Learned estimates of DFT results (not calculations):

Task: estimate the ML-r2SCAN result for Sr2Bi4Zr5O18 (space group P1, No. 1).
Answer: hole mass 5.9 m0

Q: What does ML-r2SCAN+rVV10 give for Pt(NH3)2Cl2 (space group P21/m)?
A: The hole mass is 1.98 m0.

Task: estimate the ML-r2SCAN+rVV10 result for Sr4GeF4 (space group P-3m1).
Answer: hole mass 1.55 m0

Task: estimate the ML-r2SCAN result for LiAg4F5 (space group I4).
Answer: hole mass 4.2 m0

Q: What does ML-r2SCAN give for Sc2Ag5MoO4F9 (space group P-4m2, No. 115)?
A: The hole mass is 2.40 m0.

Q: What does ML-r2SCAN+U+rVV10 give for K2UI2Br4 (space group P2/m)?
A: The hole mass is 7.7 m0.

Q: What does ML-r2SCAN+U give for Ba3ScGa3CuO10 (space group P4/mmm, No. 123)?
A: The hole mass is 1.27 m0.

Task: estimate the ML-r2SCAN+rVV10 result for Te2H4S6O (space group Pnn2, No. 34).
Answer: hole mass 1.77 m0

Task: estimate the ML-r2SCAN+U result for Li3U4Sb8O36 (space group P1, No. 1).
Answer: hole mass 10.2 m0

Q: What does ML-r2SCAN give for Mg6CdO7 (space group R-3m, No. 166)?
A: The hole mass is 1.89 m0.

Q: What does ML-r2SCAN give for K2UB2O7 (space group C2/c)?
A: The hole mass is 4.8 m0.

Q: What does ML-r2SCAN+U give for CuCoPdO4 (space group Imma, No. 74)?
A: The hole mass is 3.8 m0.

Q: What does ML-r2SCAN give for KNdGa4S8 (space group Fddd, No. 70)?
A: The hole mass is 1.52 m0.

Task: estimate the ML-r2SCAN+rVV10 result for PbMgI4 (space group P2/m).
Answer: hole mass 0.93 m0

Task: estimate the ML-r2SCAN+rVV10 result for C13H12Cl4O2 (space group Cmmm, No. 65).
Answer: hole mass 6.6 m0

Q: What does ML-r2SCAN+rVV10 give for C10H12N2O10Ni2 (space group P21/c, No. 14)?
A: The hole mass is 8.2 m0.

Task: estimate the ML-r2SCAN+rVV10 result for Tl2Pb2S3 (space group I213, No. 199).
Answer: hole mass 0.44 m0

Q: What does ML-r2SCAN give for NaHoTi2O6 (space group Pmn21, No. 31)?
A: The hole mass is 3.3 m0.

Q: What does ML-r2SCAN give for Zn3Np(BO3)4 (space group C2)?
A: The hole mass is 8.5 m0.

Q: What does ML-r2SCAN+rVV10 give for B7H11F4N2Sb (space group C2/c)?
A: The hole mass is 4.1 m0.

Q: What does ML-r2SCAN+rVV10 give for RuS2 (ruthenium(IV) sulfide) (space group Pnnm, No. 58)?
A: The hole mass is 0.87 m0.

Task: estimate the ML-r2SCAN result for SrTiGe2O7 (space group C2).
Answer: hole mass 3.16 m0

Task: estimate the ML-r2SCAN result for RbNa2Be2H7 (space group Pnma, No. 62).
Answer: hole mass 2.68 m0

Task: estimate the ML-r2SCAN result for RbLiScF5 (space group C2/c).
Answer: hole mass 15.5 m0